# Output of a DFT surrogate (not first-principles results)

ML-HSE06+SOC run on AlAs1−xSbx (x = 0.3125)/Al0.9375Ga0.0625As0.6875Sb0.3125 heterojunction (substrate: InP(001)) (remark: this method failed a lab check) finished: conduction-band edge of Al0.9375Ga0.0625As0.6875Sb0.3125 above that of AlAs0.6875Sb0.3125 = 0.03 eV
ML-HSE06+SOC run on Zn0.875Mg0.125S0.4375Se0.5625/Si1−xGex (x = 0.75) heterojunction (substrate: Ge(001)) (remark: this method failed a lab check) finished: conduction-band edge of Si0.25Ge0.75 above that of Zn0.875Mg0.125S0.4375Se0.5625 = -0.06 eV
ML-HSE06+SOC run on GaAs0.875Sb0.125/Sn on Si0.6875Ge0.3125(001) (remark: this method failed a lab check) finished: conduction-band edge of Sn above that of GaAs0.875Sb0.125 = -0.11 eV
ML-HSE06+SOC run on AlAs/Si1−xGex (x = 0.59375) heterojunction (substrate: GaAs(001)) (remark: this method failed a lab check) finished: conduction-band edge of Si0.40625Ge0.59375 above that of AlAs = -0.12 eV
ML-HSE06+SOC run on CdTe/CdSe heterojunction (substrate: CdTe(001)) (remark: this method failed a lab check) finished: conduction-band edge of CdSe above that of CdTe = -0.66 eV
ML-HSE06+SOC run on InxGa1−xAs (x = 0.4375)/Cd0.8125Mg0.1875S0.5625Se0.4375 heterojunction (substrate: In0.375Al0.625As(001)) (remark: this method failed a lab check) finished: conduction-band edge of Cd0.8125Mg0.1875S0.5625Se0.4375 above that of In0.4375Ga0.5625As = 0.09 eV
ML-HSE06+SOC run on HgxMg1−xS (x = 0.3125)/GaAs heterojunction (substrate: InP(001)) (remark: this method failed a lab check) finished: conduction-band edge of GaAs above that of Hg0.3125Mg0.6875S = -0.05 eV
ML-HSE06+SOC run on In0.375Ga0.625As0.3125Sb0.6875/InxAl1−xAs (x = 0.375) heterojunction (substrate: InAs(001)) (remark: this method failed a lab check) finished: conduction-band edge of In0.375Al0.625As above that of In0.375Ga0.625As0.3125Sb0.6875 = 0.26 eV
ML-HSE06+SOC run on Hg0.3125Mg0.6875S0.5625Te0.4375/HgxCd1−xSe (x = 0.25) heterojunction (substrate: InSb(001)) (remark: this method failed a lab check) finished: conduction-band edge of Hg0.25Cd0.75Se above that of Hg0.3125Mg0.6875S0.5625Te0.4375 = -0.69 eV
ML-HSE06+SOC run on InP/GaAs0.25Sb0.75 on InP(001) (remark: this method failed a lab check) finished: conduction-band edge of GaAs0.25Sb0.75 above that of InP = 0.32 eV
ML-HSE06+SOC run on In0.1875Al0.0625Ga0.75Sb/Al0.4375Ga0.5625Sb on Zn0.0625Cd0.9375Te(110) (remark: this method failed a lab check) finished: conduction-band edge of Al0.4375Ga0.5625Sb above that of In0.1875Al0.0625Ga0.75Sb = 0.36 eV
ML-HSE06+SOC run on CdS0.875Se0.125/MgS0.75Te0.25 on MgS(001) (remark: this method failed a lab check) finished: conduction-band edge of MgS0.75Te0.25 above that of CdS0.875Se0.125 = 1.34 eV
ML-HSE06+SOC run on In0.375Al0.625As0.8125P0.1875/In0.5625Al0.4375As on GaP(001) (remark: this method failed a lab check) finished: conduction-band edge of In0.5625Al0.4375As above that of In0.375Al0.625As0.8125P0.1875 = -0.05 eV
ML-HSE06+SOC run on In0.625Al0.375P0.375Sb0.625/InxAl1−xP (x = 0.625) heterojunction (substrate: InP(001)) (remark: this method failed a lab check) finished: conduction-band edge of In0.625Al0.375P above that of In0.625Al0.375P0.375Sb0.625 = -0.01 eV
ML-HSE06+SOC run on ZnS1−xSex (x = 0.875)/Al0.9375Ga0.0625As0.9375Sb0.0625 heterojunction (substrate: AlAs0.5625P0.4375(001)) (remark: this method failed a lab check) finished: conduction-band edge of Al0.9375Ga0.0625As0.9375Sb0.0625 above that of ZnS0.125Se0.875 = 0.00 eV
ML-HSE06+SOC run on In0.8125Ga0.1875As0.875Sb0.125/Al0.25Ga0.75Sb on InP(001) (remark: this method failed a lab check) finished: conduction-band edge of Al0.25Ga0.75Sb above that of In0.8125Ga0.1875As0.875Sb0.125 = 1.03 eV
ML-HSE06+SOC run on ZnS0.625Te0.375/ZnS0.5Se0.25Te0.25 on InP(001) (remark: this method failed a lab check) finished: conduction-band edge of ZnS0.5Se0.25Te0.25 above that of ZnS0.625Te0.375 = -0.04 eV
ML-HSE06+SOC run on Si1−xGex (x = 0.03125)/Si1−xGex (x = 0.5625) heterojunction (substrate: Si0.25Ge0.75(001)) (remark: this method failed a lab check) finished: conduction-band edge of Si0.4375Ge0.5625 above that of Si0.96875Ge0.03125 = 0.48 eV
ML-HSE06+SOC run on Si1−xGex (x = 0.90625)/Si1−xGex (x = 0.25) heterojunction (substrate: InP(110)) (remark: this method failed a lab check) finished: conduction-band edge of Si0.75Ge0.25 above that of Si0.09375Ge0.90625 = -0.05 eV
ML-HSE06+SOC run on MgS/ZnS0.625Se0.125Te0.25 on GaAs(001) (remark: this method failed a lab check) finished: conduction-band edge of ZnS0.625Se0.125Te0.25 above that of MgS = -0.46 eV
ML-HSE06+SOC run on InP/In0.25Al0.4375Ga0.3125As0.8125P0.1875 heterojunction (substrate: In0.375Al0.625As(001)) (remark: this method failed a lab check) finished: conduction-band edge of In0.25Al0.4375Ga0.3125As0.8125P0.1875 above that of InP = 0.34 eV
ML-HSE06+SOC run on InP/In0.6875Al0.3125As on GaP0.25Sb0.75(110) (remark: this method failed a lab check) finished: conduction-band edge of In0.6875Al0.3125As above that of InP = 0.04 eV
ML-HSE06+SOC run on InxGa1−xP (x = 0.4375)/GaAs1−xSbx (x = 0.1875) heterojunction (substrate: GaAs(001)) (remark: this method failed a lab check) finished: conduction-band edge of GaAs0.8125Sb0.1875 above that of In0.4375Ga0.5625P = -0.21 eV
ML-HSE06+SOC run on InxGa1−xAs (x = 0.125)/AlAs1−xSbx (x = 0.4375) heterojunction (substrate: GaAs(001)) (remark: this method failed a lab check) finished: conduction-band edge of AlAs0.5625Sb0.4375 above that of In0.125Ga0.875As = 0.19 eV
ML-HSE06+SOC run on MgSe/AlAs1−xSbx (x = 0.5625) heterojunction (substrate: In0.75Al0.25As(001)) (remark: this method failed a lab check) finished: conduction-band edge of AlAs0.4375Sb0.5625 above that of MgSe = 0.08 eV
ML-HSE06+SOC run on InxGa1−xAs (x = 0.5)/AlAs1−xPx (x = 0.4375) heterojunction (substrate: InP(001)) (remark: this method failed a lab check) finished: conduction-band edge of AlAs0.5625P0.4375 above that of In0.5Ga0.5As = 0.40 eV
ML-HSE06+SOC run on Zn0.25Cd0.5Mg0.25S/Zn0.875Mg0.125Se on GaP(001) (remark: this method failed a lab check) finished: conduction-band edge of Zn0.875Mg0.125Se above that of Zn0.25Cd0.5Mg0.25S = 0.41 eV
ML-HSE06+SOC run on InxAl1−xP (x = 0.5625)/AlAs1−xPx (x = 0.3125) heterojunction (substrate: GaAs(001)) (remark: this method failed a lab check) finished: conduction-band edge of AlAs0.6875P0.3125 above that of In0.5625Al0.4375P = -0.21 eV
ML-HSE06+SOC run on GaAs0.6875Sb0.3125/Al0.6875Ga0.3125As0.625P0.375 on Ge(110) (remark: this method failed a lab check) finished: conduction-band edge of Al0.6875Ga0.3125As0.625P0.375 above that of GaAs0.6875Sb0.3125 = 0.07 eV
ML-HSE06+SOC run on In0.75Ga0.25As0.8125P0.1875/Al0.8125Ga0.1875As on InP(110) (remark: this method failed a lab check) finished: conduction-band edge of Al0.8125Ga0.1875As above that of In0.75Ga0.25As0.8125P0.1875 = 0.74 eV
ML-HSE06+SOC run on In0.0625Al0.8125Ga0.125N/GaN heterojunction (substrate: GaN(10−10)) (remark: this method failed a lab check) finished: conduction-band edge of GaN above that of In0.0625Al0.8125Ga0.125N = -0.64 eV
ML-HSE06+SOC run on AlxGa1−xN (x = 0.375)/CdxZn1−xO (x = 0.0625) heterojunction (substrate: AlN(0001)) (remark: this method failed a lab check) finished: conduction-band edge of Cd0.0625Zn0.9375O above that of Al0.375Ga0.625N = -1.05 eV